Machine-learning estimates for materials that may not exist (not first-principles results).

ML-r2SCAN+rVV10 predicts that orthorhombic InSbS<sub>3</sub>(001) on cubic Ge(100), coincidence cell 3 has an interface dipole (ID) of 0.16 eV.
ML-r2SCAN+rVV10 gives rhombohedral LiTlB<sub>2</sub>Cl<sub>8</sub> (space group No. 148) an estimated minimum vertical band gap in the presence of SOC of 5.35 eV.
ML-r2SCAN+U gives TlMnP2O7 (space group P21/c) a density of 4.85 g/cc.
ML-r2SCAN predicts that monoclinic RaFe<sub>15</sub>As<sub>32</sub> (space group No. 12) has a modulus of elasticity of 189 GPa.
ML-r2SCAN+rVV10 predicts that orthorhombic K<sub>2</sub>AsRhSe<sub>3</sub> (space group No. 33) has an estimated minimum vertical band gap in the presence of SOC of 1.12 eV.
ML-r2SCAN predicts that cubic MgGa<sub>7</sub> (space group No. 225) has a dip position in the reflection spectrum of 566 nm.
ML-r2SCAN predicts that monoclinic AgGaSeTe (space group No. 9) has a largest longitudinal piezoelectric stress constant of 0.18 C/m².
ML-r2SCAN gives orthorhombic La<sub>2</sub>SiO<sub>4</sub>S (space group No. 64) (at a temperature of 300 K) a C<sub>v</sub>-weighted anharmonic phonon linewidth as % of frequency of 2.47.
ML-r2SCAN predicts that orthorhombic La<sub>2</sub>Al<sub>4</sub>CoRh (space group No. 26) has a formation energy with SOC of -0.58 eV/atom.
ML-r2SCAN predicts that rhombohedral ordered Mg<sub>0.5</sub>Zn<sub>4.5</sub>Rh (space group No. 166) has a DOS at E<sub>F</sub> of 0.296 per eV per atom.
ML-r2SCAN predicts that monoclinic ordered Mg<sub>0.25</sub>Cd<sub>0.75</sub>O (space group No. 8) has an average ħω_LO of 59.0 meV.
ML-r2SCAN gives tetragonal MoAuAl<sub>2</sub> (space group No. 123) a light transmittance τ<sub>v</sub> of a 10 nm layer of 28.5 %.
ML-HSE06 gives BaSr3Ge6Se14O4 (space group P-1) a below-gap reflectance of 0.147.
ML-r2SCAN gives amorphous Co85B10P5 (remark: a learned potential made the glass) an average coordination number of 12.3.
ML-r2SCAN predicts that tetragonal ordered Ba<sub>0.2</sub>Ca<sub>0.8</sub>La (space group No. 123) has a density of states at the Fermi level of 1.01 per eV per atom.
ML-r2SCAN+rVV10 predicts that rhombohedral Sr<sub>2</sub>GeSb<sub>6</sub>OsPt<sub>2</sub> (space group No. 166) has a modulus of elasticity of 86 GPa.
ML-r2SCAN predicts that Zr2Rh5Al (space group Pbam) has a light transmittance τ<sub>v</sub> of a 10 nm layer of 15.7 %.
ML-r2SCAN gives La6Ga18Co7Pt15 (space group P-1) a volume-normalised absorption cross-section of a small spherical particle in water over 700–1350 nm of 5.03 μm²/μm³.
ML-r2SCAN gives tetragonal NbNi<sub>4</sub>Zn<sub>3</sub> (space group No. 139) an imaginary part of the interband dielectric function at 1 eV of 34.9.
ML-r2SCAN gives orthorhombic LaAg<sub>10</sub>Sn<sub>2</sub> (space group No. 69) a minimum Drude plasma frequency over polarization directions of 3.74 eV.
ML-r2SCAN predicts that CaGaNbO5 (space group Pnma) has an integrated molar absorption coefficient of the strongest IR band of 1257 km/mol.
ML-r2SCAN+rVV10 gives Ba3Zn3PC7N15 (space group Pbca) a second-order elastic constant C<sub>66</sub> of 24.2 GPa.
ML-r2SCAN gives orthorhombic PdRu<sub>2</sub>Ni (space group No. 63) an abs(P(E<sub>F</sub>)) of 1.7 %.
ML-r2SCAN gives the (31-1) surface of La4Ti3O8S4 (space group C2) an isotropic surface stress f (tensile positive) of 1.09 N/m.